Machine-learning estimates, not calculations

Within estimated HSE06, an arsenic atom occupying an aluminum site next to a gallium atom occupying an aluminum site in wurtzite AlN (P63mc) is found to have a binding energy of the 0 complex of 0.05 eV. A single Na interstitial and one Li atom in an interstitial position side by side in c-Si was studied in ML-HSE06, where its stabilization energy of the pair in Li_i(+1) + Na_i(+1) + 2 e⁻ → Li_i–Na_i(0) equals 0 eV. Within ML-HSE06, Fe at a site normally held by Zn adjacent to one Cd atom in place of a host Zn atom in zinc-blende ZnS is found to have a binding energy (positive if they attract) (Cd_Zn(0) + Fe_Zn(0) → Cd_Zn–Fe_Zn(0)) of 0.12 eV. A Cu atom at an interstitial site beside Mg on the Si site in 4H-SiC (P63mc) was studied in surrogate HSE06, where its energy released by the reaction Mg_Si(-2) + Cu_i(+1) → Mg_Si–Cu_i(-1) equals 1.7 eV.